At the ML-r²SCAN level, CrGe2 in Fm-3m shows a phonon-limited resistivity at 300 K of 63 μΩ cm.